Values estimated by a neural network for known or invented materials (not simulated directly).

1. C13H9Fe4S3 (space group P-1): ML-r2SCAN+rVV10 cohesive energy 5.19 eV atom⁻¹
2. copper gallium rhodium sulfide (CuGa2RhS5) (space group P1, triclinic): ML-r2SCAN+rVV10 cohesive energy 4.19 eV atom⁻¹
3. BaPd2Al9 (space group P6/mmm): ML-r2SCAN cohesive energy 3.97 eV atom⁻¹
4. Zn7YbSi9AsO16 (space group Cmmm, orthorhombic): ML-r2SCAN cohesive energy 5.08 eV atom⁻¹
5. Rb-Ga-Pb-Sn compound Rb4Ga2PbSn (space group Amm2, orthorhombic): ML-r2SCAN cohesive energy 2.09 eV atom⁻¹
6. BaSi2B2O8 (space group Pnma): ML-r2SCAN cohesive energy 6.55 eV atom⁻¹
7. mercury indium selenide (HgIn4Se6) (space group C2/m, monoclinic): ML-r2SCAN+rVV10 cohesive energy 3.04 eV atom⁻¹
8. gallium vanadium nitride (GaV3N6) (space group I4_1/amd, tetragonal): ML-r2SCAN cohesive energy 5.26 eV atom⁻¹